LaYAl2O6 (No. 155)
functional: ML-HSE06, on the structure from r²SCAN
electronic permittivity in HSE06: 4.0

Ca2GeO4 (No. 62)
functional: ML-DFT (r2SCAN)
electronic permittivity by r2SCAN: 3.0

Lu9Sc7O24 (No. 2)
functional: ML-DFT (r2SCAN)
electronic permittivity: 4.1

BeBi2O4 (No. 227)
functional: ML-hybrid DFT (HSE06)
electronic permittivity: 5.6

HfPO3N (No. 76)
functional: ML-hybrid DFT (HSE06)
electronic permittivity: 4.1

CaBe4AlSI11 (No. 1)
functional: ML-DFT (r2SCAN)
electronic permittivity by r2SCAN: 3.5

Ca2Mg3O8 (No. 8)
functional: ML-DFT (r2SCAN)
electronic permittivity by r2SCAN: 3.0

AlSiSe3 (No. 162)
functional: ML-hybrid DFT (HSE06)
electronic permittivity: 6.7

Bi3TlS6 (No. 160)
functional: ML-r²SCAN and r²SCAN+rVV10
electronic permittivity: 12

PrVO4 (No. 121)
functional: ML-DFT (r2SCAN)
electronic permittivity by r2SCAN: 4.0

BaSr3Ca12Te16 (P63/mmc)
functional: ML-r²SCAN and r²SCAN+rVV10
electronic permittivity: 5.8

CaBiS2Cl (No. 2)
functional: ML-r²SCAN and r²SCAN+rVV10
electronic permittivity: 5.7

BaIn4O7 (No. 176)
functional: ML-hybrid DFT (HSE06)
electronic permittivity: 3.8

Mn3Co9O2F22 (No. 8)
functional: ML-r²SCAN+U and HSE06
electronic permittivity: 2.5

NaBa4Al2B8O18F3 (No. 102)
functional: ML-DFT (r2SCAN)
electronic permittivity: 2.7

CdScAsTe (R3m)
functional: ML-DFT (r2SCAN)
electronic permittivity: 11

C8H9F2N3O4 (P21)
functional: ML-DFT (r2SCAN)
electronic permittivity by r2SCAN: 2.5

CsYHf2O6 (No. 10)
functional: ML-r²SCAN0
electronic permittivity: 3.1

Y2Ti3O9 (No. 12)
functional: ML-r²SCANh
electronic permittivity: 5.3

KSrBiTeO6 (No. 7)
functional: ML-hybrid DFT (HSE06)
electronic permittivity: 4.3

Zn2Ti3O8 (P4332)
functional: ML-DFT (r2SCAN)
electronic permittivity by r2SCAN: 4.9

Y2WO6 (P212121)
functional: ML-DFT (r2SCAN)
electronic permittivity: 4.3

SrBi2O4 (No. 162)
functional: ML-r²SCANh
electronic permittivity: 4.0

BiPtPO6 (No. 163)
functional: ML-hybrid DFT (HSE06)
electronic permittivity: 5.3

H26C21N15Cl3O10 (No. 12)
functional: ML-r²SCANh
electronic permittivity: 2.7

GdCuO3 (R-3c)
functional: ML-hybrid DFT (HSE06)
electronic permittivity: 10

BeHg2TeSeS (No. 36)
functional: ML-DFT (r2SCAN)
electronic permittivity by r2SCAN: 9

Ca4NiMo2Si3S14 (P1)
functional: ML-hybrid DFT (HSE06)
electronic permittivity: 5.9

KIn(CN)4 (No. 88)
functional: ML-DFT (r2SCAN)
electronic permittivity by r2SCAN: 2.2

CrPtVO6 (No. 102)
functional: ML-r²SCAN+U and HSE06
electronic permittivity: 9

MgBeAl2Ga2Sn2N8 (No. 121)
functional: ML-r²SCAN and r²SCAN+rVV10
electronic permittivity: 5.3

HfV3O9 (No. 40)
functional: ML-hybrid DFT (HSE06)
electronic permittivity: 3.7